Rough figures, taken from calculations and perturbed at random

1. monoclinic HfO2 (P21/c), copper-lutetium pair (Cu_i–Lu_Hf): approximate HSE06 binding energy E_b for Lu_Hf^- + Cu_i^3+ ⇌ (Lu_Hf-Cu_i)^2+ (energy released on pairing) 1.29 eV